Approximate values: calculated results with some random noise added.

Approximate r2SCAN predicts the unrelaxed W<sub>sep</sub> for crystalline Ag3Pt on amorphous HfSiO4 with 2 O/nm² between them (remark: a learned potential made the glass) to be 0.88 J/m².
The value we adopt for the approximate HSE06 pairing energy (neutral pair from neutral constituents, isolated defects minus complex) of the (Vac<sub>O</sub> + H<sub>i</sub>) complex in MgO (remark: the atom fills the vacancy) is 2.65 eV.
With approximate HSE06 + spin-orbit coupling, the CBM of In<sub>0.875</sub>Ga<sub>0.125</sub>As relative to AlAs<sub>0.5625</sub>Sb<sub>0.4375</sub> for AlAs0.5625Sb0.4375/In0.875Ga0.125As on InP(001) is about -0.83 eV.
The short answer is that the approximate r2SCAN E<sub>seg</sub> (from bulk Si) for Br (interstitial) at the boundary between the Si<sub>0.5</sub>Ge<sub>0.5</sub> layer and the underlying Si(110) (1.19×10¹⁴ per cm²) (remark: another sort of site lies lower; the alloy is an ordered stand-in) is -0.18 eV.
Here the ΔG<sub>seg</sub> (bulk → GB) for iridium containing dissolved gold at 800 kelvin is given by approximate r2SCAN as -0.8 eV.
The value we adopt for the approximate r2SCAN CBM of GaP relative to Si of the GaP-on-Si(001) heterojunction is 0.35 eV.
The value we adopt for the approximate r²SCAN+rVV10 with HSE06 band edges CBM of MgPSe<sub>3</sub> relative to MoSi<sub>2</sub>N<sub>4</sub> of the MgPSe<sub>3</sub>/MoSi<sub>2</sub>N<sub>4</sub> vdW heterojunction is about 0.1 eV.
The short answer is that the approximate HSE06 (-/+) charge transition level above the VBM for the (H<sub>i</sub> + O<sub>i</sub>) complex in monoclinic Ga<sub>2</sub>O<sub>3</sub> is 2.95 eV.
For Ge/Si<sub>0.15625</sub>Ge<sub>0.75</sub>Sn<sub>0.09375</sub> (substrate: Ge(001)), we find the approximate HSE06 + spin-orbit coupling CBM of Si<sub>0.15625</sub>Ge<sub>0.75</sub>Sn<sub>0.09375</sub> relative to Ge to be about 0.12 eV.
In the case of interstitial Hf (Hf<sub>i</sub>) diffusion in bixbyite Y<sub>2</sub>O<sub>3</sub> (charge state +2), the migration barrier in all three dimensions from approximate HSE06 is about 1.7 eV.
Result for diffusion of Cu-site Mg via Cu vacancies in Cu, approximate r2SCAN level, activation energy for diffusion: 1.7 eV.
For a system consisting of titanium containing dissolved potassium at 500 kelvin, the approximate r2SCAN ΔG<sub>seg</sub> (bulk → GB) is -0.46 eV.
If you need the migration energy in the (0 0 1) plane for Ge migration by the interstitial mechanism in GaN (P63mc, wurtzite, charge +2), approximate r2SCAN gives 0.62 eV.
What does approximate HSE06 give for the pairing energy (neutral pair from neutral constituents, isolated defects minus complex) of the (C<sub>Al</sub> + Zn<sub>Al</sub>) complex in α-Al<sub>2</sub>O<sub>3</sub> (R-3c)? 4.3 eV.
Approximate r²SCAN (VASP, on a learned potential's structure, cutoff ev: 450, mesh ang: 32, semicore: True) puts the ΔE<sub>seg</sub> per defect for a Σ19(116) Mo grain boundary with C at interstitial site 3, S at the loose substitutional site and O at the tight substitutional site at -1.2 eV.
The approximate HSE06 data give the interfacial segregation energy relative to bulk GaN for germanium substituted for aluminum or gallium at the interface between Al<sub>0.25</sub>Ga<sub>0.75</sub>N and the GaN(0001) substrate (2.85×10¹⁴ per cm²) as about 0.0 eV.
According to approximate HSE06, the migration barrier in all three dimensions for interstitial Co (Co<sub>i</sub>) diffusion in bixbyite Sc<sub>2</sub>O<sub>3</sub> (charge state +3) (remark: r2SCAN's barrier changed by -0.30 eV from the smaller supercell to the larger, so it may not be converged in the cell's size; At the highest saddle the closed shell isn't the lowest electronic state; If the spin changes on the way, to 2 unpaired electrons, the barrier in r2SCAN in the smaller cell could be as low as 2.16 eV; If the spin changes on the way, to 4 unpaired electrons, the barrier in r2SCAN could be as low as 2.07 eV; If the spin changes on the way, to 4 unpaired electrons, the barrier in HSE06 could be as low as 1.94 eV) equals 3.06 eV.
For the Schottky barrier Φ<sub>p</sub> of Fm-3m Co2MnSi(110) on F-43m ZnSe(110) (remark: this method failed a lab check: a barrier's change between two metals on one substrate), approximate r²SCAN+rVV10 with HSE06 band edges yields about 1.9 eV.
